tetragonal Co15Ga28In2Ru15 [P4/mmm], (103) face by ML-RPBE -> CO adsorption energy (RPBE) -1.97 eV
monoclinic AuCsO8Se2 [C2/m] by ML-HSE06, on the structure from r²SCANh -> optical dielectric constant ε∞ calculated with HSE06 3.01
Li3N [P63/mmc], (0001) surface by ML-r2SCAN -> ionisation energy 2.51 eV
film of Fm-3m LiI(100) on I4/mmm Gd2BiO2(001) by ML-r²SCAN+rVV10 (remark: this method failed a lab check) -> ideal work of separation 0.96 J/m²